Surrogate-model predictions

Li2O(111) [Fm-3m] with a Mo(110) [Im-3m] overlayer
functional: surrogate r2SCAN+rVV10
remark: this method failed a lab check: work of separation
work of separation: 0.71 J/m²

Pm-3n V3Si(111) on R-3m Bi2Te2S(0001)
functional: surrogate r2SCAN+rVV10
remark: this method failed a lab check: work of separation
work of separation: 2.34 J/m²

TiN(001)/WO2(111) (tugarinovite structure) interface
functional: surrogate r2SCAN+rVV10
remark: this method has passed no lab check, and failed one on pairs that react
work of separation: 1.68 J/m²

Fm-3m TiN(100) on Fm-3m PbTe(110)
functional: surrogate r2SCAN+rVV10
remark: this method failed a lab check: work of separation
work of separation: 0.68 J/m²

P-62m Pt2Ge(11-21) on Pm-3m ThRh3(111)
functional: surrogate r2SCAN+rVV10
work of separation: 3.61 J/m²

CaF2(110) [Fm-3m] with a MoSi2(001) [I4/mmm] overlayer
functional: surrogate r2SCAN+rVV10
remark: this method failed a lab check: work of separation
work of separation: 0.68 J/m²

Hf2Si(001) [I4/mcm] with a TiAlN2(110) [P4/mmm] [rock salt (100)] overlayer
functional: surrogate r2SCAN+rVV10
work of separation: 3.26 J/m²

TiTc(111) [Pm-3m] with a PtAl(111) [P213] overlayer
functional: surrogate r2SCAN+rVV10
work of separation: 4.77 J/m²